Estimates, from a fitted model

Columns: ML-estimated refractive index; ML-estimated linear thermal expansivity [10⁻⁶/K]; ML-estimated thermal conductivity [W m⁻¹ K⁻¹]; ML-estimated formation enthalpy [eV atom⁻¹]
AgCaSF: 2.2, 18, 1.7, -2.19
RuOF: 2.2, 10, 10, -1.41
In2BHNCl7: 1.7, 25, 0.79, -1.11
RhErO3: 2.7, 8, 4.6, -2.52
K2Sr2S3O12: 1.6, 24, 1.4, -2.34
N2H8Cd2Se3O12: 1.7, 23, 0.9, -0.92
MgNa2S2O14H12: 1.5, 26, 1.2, -1.49
AuRbI4: 2.2, 39, 0.44, -0.63
GeH3SiPO3: 1.8, 16, 3.6, -1.32
Ba0.5595Zn0.0295Ca0.292Sr0.119F2: 1.5, 20, 1.8, -4.16
AlS: 2.5, 12, 12, -1.22
CdNa3AsCO7: 1.6, 18, 1.4, -1.80
CdSrBaF6: 1.5, 18, 1.3, -3.56
AuIn4Ca6NaO14: 2.0, 12, 2.3, -2.41
Fe3Mg2Cs2O12 [#198]: 1.9, 20, 2.2, -1.61
YTbO3: 2.0, 9, 3.1, -3.89